Calculated results with some random noise added

According to approximate DFT-HSE06, an In–Si defect pair (In(Zn)–Si(Zn)) in wurtzite zinc oxide (#186) has an Eb (EF at the CBM, energy released on pairing) of -0.87 eV.
At the approximate DFT-HSE06 level, an indium–oxygen divacancy (V(In)–V(O)) in IGZO (InGaZnO₄) (#10) (ordered alloy structure) shows an Eb ((V(In)–V(O))⁻¹ formed from V(In)⁻³ + V(O)⁺², energy released on pairing) of 2.6 eV.
At the approximate DFT-HSE06 level, Al on Y's site next to Ge on Y's site in cubic Y2O3 (Ia-3) shows an Eb ((Al(Y)–Ge(Y))⁻¹ formed from Al(Y)⁰ + Ge(Y)⁻¹, energy released on pairing) of 0.2 eV.
At the approximate DFT-HSE06 level, a Ge–vacancy defect pair (Ge(Al)–V(N)) in wurtzite aluminum nitride (remark: Ge_Al–v_N(-4) may not be converged) shows an Eb (EF at the CBM, energy released on pairing) of 3.62 eV.